Rough figures, taken from calculations and perturbed at random

Task: estimate the approximate HSE06 result for Al on Si's site next to interstitial Co in silicon.
Answer: E_B (neutral) 2.03 eV

Task: estimate the approximate HSE06 result for Hf substituting for Al directly beside an interstitial H atom in θ-Al2O3.
Answer: binding energy for E_F pinned at mid-gap -0.07 eV